Rough figures, taken from calculations and perturbed at random.

The charge-state transition level (3+/+) referenced to the VBM that approximate hybrid DFT (HSE06) assigns to As on Ge's site next to a vacancy of O in rutile GeO2 (P42/mnm) is 1.35 eV.
Approximate DFT (r2SCAN) | the B-P pair (BSi–PSi) in β-Si3N4 (P63/m, hexagonal) (remark: some electrons of B_Si–P_Si(-4) may be the host's own; B_Si–P_Si(-4) may not be converged) | charge-state transition level (2-/4-) referenced to the VBM | 5.3 eV
In approximate hybrid DFT (HSE06), the charge-state transition level (+/0) referenced to the VBM associated with the N-Sn pair (NO–SnGa) in β-Ga2O3 (C2/m, monoclinic) is 2.1 eV.
At the approximate PBE0 level, the charge-state transition level (+/-) referenced to the VBM for the F-Mg pair (FO–MgHf) in polar orthorhombic HfO2 (Pca21, orthorhombic) (remark: the host may rearrange around F_O–Mg_Hf(+1)) is 1.31 eV.
Note that the approximate hybrid DFT (HSE06) charge-state transition level (2+/0) referenced to the VBM for the Si-vacancy pair (SiSb–VSb) in zinc-blende GaSb (F-43m, cubic) (remark: Si_Sb–v_Sb can rearrange into a lower defect) is 0.7 eV.
Based on approximate DFT (r2SCAN), the charge-state transition level (2+/0) referenced to the VBM for the H-H pair (H(i)–H(i)) in diamond (C) (remark: at or just beyond a band edge in HSE06) is estimated at -0.4 eV.
Applied to the F-vacancy pair (FS–VS) in 2H-MoS2 (P63/mmc, hexagonal), approximate DFT (r2SCAN) gives the acceptor ionization energy (0/-) as about 0.9 eV.
Property: charge-state transition level (2-/3-) referenced to the VBM; system: the Ba-Ti pair (BaHf–TiHf) in monoclinic HfO2; approximate PBE0 value: 5.2 eV.
Next is the Mg-Si pair (MgHf–SiHf) in monoclinic HfO2 (P21/c, monoclinic) (remark: some electrons of Mg_Hf–Si_Hf(-3) may be the host's own; some electrons of Mg_Hf–Si_Hf(-4) may be the host's own; Mg_Hf–Si_Hf(-4) may not be converged), where approximate PBE0 puts the charge-state transition level (3-/4-) referenced to the VBM at about 6.69 eV.
The value we adopt for the approximate hybrid DFT (HSE06) charge-state transition level (3+/+) referenced to the VBM of the C-Zr pair (CN–ZrAl) in wurtzite AlN is about 0.1 eV.
Approximate DFT (r2SCAN) | the Al-Al pair (AlSi–AlSi) in ZrSiO4 (I41/amd, tetragonal) | charge-state transition level (0/2-) referenced to the VBM | about 0.53 eV
Approximate DFT (r2SCAN) puts the charge-state transition level (2+/0) referenced to the VBM for Ta on Hf's site next to interstitial N in monoclinic HfO2 (P21/c) (remark: Ta_Hf–N_i can rearrange into a lower defect) at 0.89 eV.
Note that the approximate DFT (r2SCAN) charge-state transition level (+/0) referenced to the VBM for the Hf-Hf pair (HfAl–HfAl) in wurtzite AlN (P63mc, hexagonal) is about 4.2 eV.
The charge-state transition level (+/0) referenced to the VBM obtained with approximate DFT (r2SCAN) for the Mo-N pair (MoW–NSe) in 2H-WSe2 (P63/mmc, hexagonal) (remark: at or just beyond a band edge in HSE06) is about -0.3 eV.
Estimated charge-state transition level (2-/3-) referenced to the VBM for the Si-Ti pair (SiHf–TiHf) in HfO2 (Pca21, orthorhombic) (approximate DFT (r2SCAN)): about 4.34 eV.
Entry for the La-Y pair (LaZr–YHf) in ZrHfO4 (Pc, monoclinic, long-range-ordered alloy) (remark: the host may rearrange around La_Zr–Y_Hf(+1)): approximate hybrid DFT (HSE06) charge-state transition level (+/0) referenced to the VBM = about 0.36 eV.
Property: charge-state transition level (3+/+) referenced to the VBM; system: the In-Ga pair (In(Ga)–Ga(i)) in β-Ga2O3 (C2/m, monoclinic); approximate PBE0 value: 4.14 eV.
Note on the Ge-Ti pair (GeZr–TiZr) in monoclinic ZrO2: charge-state transition level (+/0) referenced to the VBM with approximate DFT (r2SCAN) is about -0.17 eV.
